formula  space group  method  plasma energy [eV]
Sc₂₂Zn₃Sn  P2/m  ML-DFT-r2SCAN  1.30
Y₁₂Lu₃Co₆CuSi₃  Im3̄  ML-DFT-r2SCAN  1.45
CoAuSb₃  C2/m  ML-DFT-r2SCAN  3.51
ordered Ti₂Ga₀.₅Al₂.₅  P4/m  ML-DFT-r2SCAN  3.49
La₅Ir₂In  P2/m  ML-DFT-r2SCAN  2.22
CaMg₂Pd₄Sn  R3̄m  ML-DFT-r2SCAN  5.54
SrAgAl₃  I4mm  ML-DFT-r2SCAN  5.56
Mg₂MnCu₆  P4₂/mnm  ML-DFT-r2SCAN  5.47
KHf₂Nb₁₈Mo₁₅  P3m1  ML-DFT-r2SCAN  4.31
Ca₂Al₆Cu₄As₂Pd₇  P6̄m2  ML-DFT-r2SCAN  4.22
La₂ScGa₂  P4/mbm  ML-DFT-r2SCAN  2.26
TaIn₂₂  Fd3̄m  ML-DFT-r2SCAN  3.64
Nb4ZnC2S  P-6m2  ML-DFT-r2SCAN  3.73
LiRhCuSb  P4mm  ML-DFT-r2SCAN  5.46
V3Cr9As4P8  P63/mmc  ML-DFT-r2SCAN  1.31
ordered SrMg₀.₇₅Zn₀.₂₅  P4/mmm  ML-DFT-r2SCAN  4.29